Q: What does ML-DFT-r2SCAN give for amorphous Sb73Ta27 oxide (remark: a learned potential made the glass)?
A: The form. energy is -2.03 eV/atom.

Q: What does ML-DFT-r2SCAN give for the Ga3ZnZr2 (010) surface (#8)?
A: The specific surface energy is 1.61 J/m^2.

Q: What does ML-r2SCAN+rVV10 give for a BaPd(010)/BaSrTi2O6(100) [perovskite (110)] stack (remark: this method failed a lab check)?
A: The interfacial work of separation is 0.94 J/m^2.

Q: What does ML-r2SCAN+rVV10 give for a KCl(100)/Ba2ZrO4(001) stack (remark: this method failed a lab check)?
A: The interfacial work of separation is 0.45 J/m^2.

Task: estimate the ML-DFT-r2SCAN result for Cd5SeS4 (R3m).
Answer: ΔHf -0.80 eV/atom

Task: estimate the ML-r2SCAN+rVV10 result for an InGaSb2(100) [zincblende (110)]/NdOBr(001) stack (remark: this method failed a lab check).
Answer: interfacial work of separation 0.19 J/m^2

Q: What does ML-DFT-r2SCAN give for Zn in dilute solid solution in Os (osmium) (#194)?
A: The solution energy E_sol (elemental solute reference) is 1.19 eV.

Task: estimate the ML-r2SCAN+U result for Ga2Ni2O7 (#227).
Answer: hole effective mass mh* 2.82 m0

Task: estimate the ML-r2SCAN on a learned potential's paths result for Ca migration by the vacancy mechanism in CaCuO2 (P4/mmm) (charge: 2, path: the easiest).
Answer: barrier height for migration 1.53 eV

Task: estimate the ML-DFT-r2SCAN result for Bi3K2O24RbW6 (#2) (at 300 K).
Answer: lattice thermal conductivity κ_pure of isotopically pure material 0.97 W/m-K

Task: estimate the ML-DFT-r2SCAN result for amorphous Si68Y18Sr9Ti5 oxide (remark: a learned potential made the glass).
Answer: form. energy -3.13 eV/atom

Task: estimate the ML-RPBE result for the CuMgRh2 (111) surface (#123).
Answer: DFT-RPBE adsorption energy E_ads of H -0.63 eV